Values estimated by a neural network for possibly hypothetical materials.

amorphous La39Sc34S17Ta10 oxide | an ML model of a learned potential | mass density (ρ): 5.29 g/cm3
K2UOS3 (Immm), (105) surface, from the bulk band edges | ML-r2SCAN meta-GGA | VBM depth below vacuum: 5.18 eV